Formula & Space group & System & Functional & Remark & Result \\
\hline
ordered Mg$_{0.125}$Zn$_{1.875}$SiO$_4$ & C2, No. 5 & T = 300 K & ML-r2SCAN meta-GGA & - & phonon thermal conductivity of the isotopically pure crystal 7.2 W/mK \\
Rh$_2$Pd$_3$Bi$_4$ & P$\bar{1}$, No. 2 & - & ML-r2SCAN+rVV10 & - & Drude plasma frequency 3.55 eV \\
Cu2GeLa3 & Cc & Cu migration by the interstitial mechanism, charge: 1, path: the easiest & ML-r2SCAN on a learned potential's paths & - & E$_m$ 0.35 eV \\
CsTlTe$_2$ & R$\bar{3}$m, No. 166 & - & ML-r2SCAN meta-GGA & without LO-TO splitting & maximum zone-center phonon frequency (no LO-TO splitting) 132 cm⁻¹ \\
AlAs$_{0.5625}$Sb$_{0.4375}$/In$_{0.0625}$Al$_{0.5}$Ga$_{0.4375}$Sb interface on a (001) InP substrate & - & - & ML-HSE06 + SOC & this method failed a lab check & valence band lineup (first layer measured from the second layer) -0.80 eV \\
a-MgO–Ta$_2$O$_5$–WO$_3$ (75.9 mol% MgO, 14.9 mol% Ta$_2$O$_5$, 9.2 mol% WO$_3$) & - & - & ML-r2SCAN meta-GGA & a learned potential made the glass & dielectric constant κ (static) 13.8 \\
AlAs0.875Sb0.125/AlAs on In0.375Al0.625As(001) & - & - & ML-HSE06 + SOC & this method failed a lab check & valence band lineup (first layer measured from the second layer) 0.16 eV \\
Ir(001) on NaTaO3(001) (orthorhombic perovskite structure) & - & - & ML-r2SCAN+rVV10 with HSE06 band edges & - & n-type barrier height 0.83 eV \\
a-Ni$_{62}$Si$_{17}$O$_4$H$_{17}$ (at.%, 2.503 g/cm3) & - & - & ML-r2SCAN+rVV10 & a learned potential made the glass & formation energy relative to the pure elements -0.11 eV/atom \\
P63/mmc Ho(10-10) on Fm-3m Be2C(111) & - & - & ML-r2SCAN+rVV10 with HSE06 band edges & this method failed a lab check; 4f levels left out & n-type barrier height 0.88 eV \\
SnSiAs2 & P3m1 & interstitial As & ML-r2SCAN with HSE06 band edges & further charges may be stable & (+/0) charge transition level above the VBM 0.11 eV \\
MgS$_{0.375}$Se$_{0.625}$/Hg$_{0.125}$Zn$_{0.5}$Mg$_{0.375}$Se interface on a (110) InP substrate & - & - & ML-HSE06 + SOC & this method failed a lab check & conduction band lineup (second layer measured from the first layer) -0.75 eV \\
Li$_4$Nb$_4$TaMo$_4$B$_{27}$ & P31m, No. 157 & - & ML-HSE06 hybrid DFT & - & estimated E$_{gap}$ 0.00 eV \\
SrHgCd2F8 & Pmmm & - & ML-r2SCAN meta-GGA & - & m$_h$ 4.4 m0 \\
MnAl$_4$In$_2$Se$_{10}$ & I$\bar{4}$m2, No. 119 & - & ML-r2SCAN+rVV10 and PBEsol+U & - & static dielectric constant 9.3 \\
film of monoclinic Cu$_2$GeS$_3$ (010) on cubic GaAs (100) & - & - & ML-r2SCAN+rVV10 & this method failed a lab check & separation work 1.21 J/m² \\
MgBeSn$_2$As$_4$ & I$\bar{4}$, No. 82 & (001) surface plane & ML-r2SCAN+rVV10 & - & surface energy γ 0.92 J/m² \\
Sr$_4$Nb$_2$O$_9$ & P$\bar{3}$c1, No. 165 & $\mathrm{V_{O}}^{0}$ defect, μ_O at the O-rich limit & ML-HSE06 hybrid DFT & - & formation energy E$_f$ 5.87 eV \\
GaSb/In0.5625Ga0.4375P0.375Sb0.625 on InP(001) & - & - & ML-HSE06 + SOC & this method failed a lab check & valence band lineup (first layer measured from the second layer) 0.26 eV \\
amorphous SiO2/HfO2 with an oxide layer of 75% Nd and 25% Te & - & - & ML-r2SCAN meta-GGA & a learned potential made the glass; this method failed a lab check; the HfO2 is largely crystalline & ΔV$_T$ -0.552 V \\
SrZnAl$_2$S$_5$ & P2$_1$, No. 4 & (100) surface plane & an ML model of the study of adsorption in HSE06 (starting from r2SCAN's structures) & - & DFT-HSE06 adsorption energy of atomic oxygen 1.58 eV \\
La$_5$Y$_2$Mg$_8$Cu$_3$Pd$_6$ & P$\bar{4}$m2, No. 115 & - & ML-r2SCAN meta-GGA & - & formation enthalpy -0.47 eV/atom \\
Zr$_3$Bi$_2$S$_2$ & R$\bar{3}$m, No. 166 & - & ML-r2SCAN+D4 & - & B$_0$ 57 GPa \\
a-ZrO$_2$-TeO$_2$ (molar ratio 51:49) & - & - & ML-r2SCAN+rVV10 & a learned potential made the glass & Young's modulus (Y) 68 GPa \\